Estimates, from a fitted model

# ML-estimated coefficient of linear thermal expansion [10⁻⁶/K]; ML-estimated hardness [GPa]; ML-estimated bulk modulus [GPa]; ML-estimated Debye temperature [K]; ML-estimated atomic volume [Å³]
K0.99Fe0.16Co0.84O2 | 16.5 4.59 69 350 14.82
AlVAs0.02Mo2P1.98 | 8.9 8.0 200 500 13.94
InClO | 15.7 2.08 37 240 19.05
Co0.56Fe3.44N | 11.5 6.3 160 360 10.89
AgCaO3Ti | 11.5 5.6 110 400 12.95
Ti0.77Ta0.23B | 6.7 25.3 230 770 10.69
MnTi2N | 9.7 7.9 170 560 12.36
AuCuS (space group Cmc21) | 8.0 0.96 63 180 18.11
BeCrO4 | 15.8 5.5 37 430 12.90
Tl2SiO3 | 17.3 2.59 31 200 18.42
SbAlTeO6 | 8.8 8.4 90 430 12.28
Ba2CCl2O3 | 22.1 1.57 40 240 20.0
CCe | 9.1 6.7 90 290 18.91
Ca0.01Mg0.005Mn0.97Zn0.015GeO3 (space group P-1) | 8.3 6.6 130 480 11.95
P0.96Si0.04 | 12.0 4.31 28 340 21.4
SrSe4CdSn | 13.1 1.83 32 190 29.1
AlGe2HO6 | 5.8 9.2 72 510 11.07
Tl0.04Bi0.96 | 16.4 0.322 37 110 33.7
Sr0.01Ca0.99TiO3 | 13.1 9.1 170 640 11.23
RbPSO6 (space group Fd-3m) | 25.6 2.70 35 330 14.35
Dy6MgTe4S6 | 10.2 2.91 59 230 26.8
O7Se2Sr | 19.3 2.35 36 280 15.34
Mo4In2Ti3O21 | 7.8 5.0 45 340 15.63
CoRhO3 | 9.4 10.5 200 450 10.09
Ba3SbAs | 15.5 1.67 30 160 39.4
ZrH4 | 12.6 5.5 80 570 7.82
Ag3Ni2NbNa6O9 | 19.3 3.58 71 320 13.33
V2Tl4Te11 | 20.6 0.85 21 120 32.2
In2Be3Ge6O18 | 2.0 8.9 140 510 12.23
N0.46Mg0.54 | 12.0 7.6 110 700 11.78
dititanium trisulfide | 13.7 5.2 90 450 17.55
Cu2Sr2H12P2O15 (space group C2/c) | 13.2 3.48 48 430 9.58